Wherever a method is named below, the value is a machine-learned estimate of what it would give, not a calculation or measurement. Some random noise has been added.

The ML-HSE06 value of the incremental binding energy (separate cluster and interstitial minus the combined complex, all neutral) for silicon containing Cu at an interstitial site attached to a dopant-vacancy complex of composition Se4V is about 0.6 eV.
Here the defect-pair binding energy for a single C interstitial directly beside interstitial vanadium in Si (remark: all defects neutral) is given by ML-HSE06 as about 1.9 eV.
The neutral-pair binding energy (positive when the pair is more stable than its separate neutral parts) obtained with ML-HSE06 for the nearest-neighbour configuration of substitutional Hf on the Ge site and the O interstitial in SiGe is 2.3 eV.
In ML-HSE06, the stepwise interstitial binding energy associated with the defect in silicon made by adding an extra Hf atom between lattice sites to the Ge2V complex (remark: all defects neutral) is about 3.4 eV.
When interstitial Mn and one vanadium atom in an interstitial position side by side in SiGe is treated with ML-HSE06, the neutral-pair binding energy is 1.5 eV.
For a vacancy decorated with one Zn and three Sb on adjacent substitutional sites in silicon, the ML-HSE06 total complex binding energy (summed formation energies of the neutral constituents minus that of the neutral cluster) is 6.84 eV.
Based on ML-HSE06, the capture energy (drop in energy on adding one neutral interstitial to the neutral cluster) for the defect in silicon made by adding one Co atom in an interstitial position to a vacant site bordered by two Mg in substitutional positions is estimated at 2.20 eV.
Method: ML-HSE06; property: pair binding energy; structure: the 1NN complex of a single Be atom replacing Ge with an extra Co atom between lattice sites in SiGe (F-43m) (remark: all defects neutral); value: about 1.6 eV.
ML-HSE06 incremental binding energy (separate cluster and interstitial minus the combined complex, all neutral) for the Na interstitial added to a vacant site bordered by four Zn in substitutional positions in Si: 2.83 eV.
For the interstitial trapping energy (energy before capture minus energy after, neutral charge states throughout) of a single Au interstitial added to a monovacancy with one Ge substituted in its first shell in silicon, ML-HSE06 yields 5.8 eV.
With ML-HSE06, the pair binding energy (neutral charge states, negative if unbound) for the nearest-neighbour pair of W occupying one Ge site and Si occupying one Ge site in germanium is 0.0 eV.
Q: What is the ML-HSE06 defect-defect binding energy for a complex of Be occupying one Si site and Ni at a site normally held by Ge at nearest-neighbour separation in SiGe (remark: all defects neutral)? A: 0.5 eV.
ML-HSE06 sequential binding energy (energy with which the preformed neutral cluster holds one further neutral interstitial) for a cluster of three Al substituted next to a vacancy in Si (Fd-3m) with the Na interstitial attached: 1.9 eV.
The entry for an extra C atom between lattice sites next to one N atom in an interstitial position in SiGe records the ML-HSE06 binding energy (energy released when two neutral defects form a neutral pair) as 2.3 eV.
